Estimates, from a fitted model

compound | ML-estimated dielectric constant
K2 Ni1 O3: 7.7
NdGaS3: 17.5
Eu8 O21 Sr5 Zn4: 17.6
O6 P1 Tb1 Ti1: 15.8
Pb0.95Ga0.05I2 (P-3m1, no. 164): 19.5
BrN: 4.48
HoTiNbO6: 25.6
Sc0.76Y0.24N: 53
Ti0.25Zr0.2Mn0.05Hf0.25Sn0.25O2: 30.3
Ti3SnO8: 47.2
Rb2 S7 Sr1 V2: 9.7
Ba1 O6 Pb2 W1: 67
O6 Sm1 Ta1 V1: 29.5
Tb3AgC13Cl3O29: 6.0
Ba3 Dy1 O12 Ta3: 28.7
GeSe0.1S0.9: 20.3
Co1 Nb2 O9 Sr3: 31.9
Cu1 Ga1 S18 V10: 14.8
KRbO: 10.0
Li6MgO4: 8.4
Ca0.12Ba1.88DyNbCe0.018O6.04: 41.2
CaBi2Se4O12: 17.7
vanadium dioxide fluoride: 23.3
Pbcn YTaZrO6: 22.8
Ag3 K3 Mo3 Nd2 O15: 13.7
Nb2 O7 Pr1 Rb1: 61
LaSr2NbO6: 32.7
LiZnSiO4: 6.4
Eu4 Ge2 O7 Se3: 13.5
Bi1 Cr1 Ho3 Li3 O9: 22.3
KMg0.95Zn0.05VO4: 7.3
As2 Mg3 O14 Si3: 6.9